Machine-learning estimates, not calculations

alpha-Al2O3 in R-3c, nearest-neighbour pair of Ca occupying one Al site and substitutional Sn on the Al site
functional: estimated HSE06
binding energy of the -2 complex: -0.17 eV

fluorite CaF2, Zn occupying one Ca site as a nearest neighbour of Y at a site normally held by Ca
functional: surrogate HSE06
binding energy (positive if they attract) (between neutral defects): 1.31 eV

4H-SiC in P63mc, Al-on-C substitution with an interstitial F atom as its nearest neighbour
functional: ML-predicted HSE06
binding energy for Al_C(0) + F_i(+1) → Al_C–F_i(+1): 2.01 eV

m-HfO2, substitutional P on the O site and Ta occupying one Hf site side by side
functional: estimated HSE06
association energy for P_O(-1) + Ta_Hf(+1) → P_O–Ta_Hf(0): 0.72 eV

monoclinic ZrO2 in P21/c, single La atom replacing Zr as a nearest neighbour of Be at an interstitial site
functional: ML-estimated HSE06
pair binding energy for a Fermi level at the host's own trapped hole's level: -0.03 eV

Hf0.5Zr0.5O2 in hafnia's polar orthorhombic form, with Hf and Zr in alternate (001) planes, nearest-neighbour pair of one Ga atom in place of a host Zr atom and the F-on-O substitution
functional: ML-estimated HSE06
Fermi-level-dependent binding energy at the conduction band's bottom: 0.6 eV

diamond cubic Si in Fd-3m, one Co atom in an interstitial position in the first coordination shell of a single Co interstitial
functional: ML-estimated HSE06
binding energy (positive if they attract) (between neutral defects): 0.52 eV

zinc-blende GaP in F-43m, nearest-neighbor pair of iodine in place of one phosphorus atom and hafnium substituting for gallium
functional: estimated HSE06
defect-pair binding energy for Hf_Ga(+1) + I_P(0) + e⁻ → Hf_Ga–I_P(0): 0.38 eV